ML estimates for known or invented materials (not first-principles results).

When BaTe₂(101) grown on rhombohedral WSe₂(0001) is calculated with ML-r²SCAN+rVV10 (remark: this method failed a lab check), the work of separation is 0.3 J/m².
When a CaNiAg(11-20) slab (space group R3m) is calculated with ML-DFT (r2SCAN), the work function is 3.3 eV.
When amorphous Sb26As19P10Se45 is calculated with ML-r²SCAN with HSE06's shift (remark: a learned potential made the glass; this method failed a lab check), the predicted Tauc gap is 1.1 eV.
We ran an ML model of a dielectric-dependent hybrid + spin-orbit coupling on the PbHfₓTi₁₋ₓO₃ (x = 0.75)/SrZrO₃ interface, strained to PbTiO₃ (001) (remark: this method failed a lab check) and found that its hole barrier from the first layer into the second is 1.3 eV.
We ran ML-r²SCAN+rVV10 on amorphous Ga45Sr43Si12 oxide (remark: a learned potential made the glass) and found that its formation energy is -2.7 eV/atom.
When Ni3PdCu (space group C2/m) is calculated with ML-DFT (r2SCAN), the predicted band gap is 0.0 eV.
We ran ML-DFT (r2SCAN) on a Sr₄Ca₁₂PdPt(1 0 0) slab (space group I-4m2) and found that its surface energy is 0.5 J/m².
When amorphous Al52Sb48 oxynitride with 34% N is calculated with an ML model of a learned potential, the density is 4.4 g/cm³.